ML estimates for possibly hypothetical materials (not simulated directly)

ML-r2SCAN run on Pd2 Rh1 Te2 (P-1, No. 2) finished: lowest plasmon energy = 17.4 eV
ML-r2SCAN run on CrP2 (Fddd) finished: lattice vibrational free energy at 298 K = 33 meV atom⁻¹